Estimated by a model fitted to DFT

{"compound": "Fm-3m ZrB12(111) deposited on Fd-3m YNi2(111)", "method": "estimated r2SCAN+rVV10", "W_sep [J m⁻²]": 5.24}
{"compound": "P-3m1 Co2AlSi2(01-11) deposited on Fm-3m ThO2(110)", "method": "estimated r2SCAN+rVV10", "remark": "this method failed a lab check: work of separation", "W_sep [J m⁻²]": 1.2}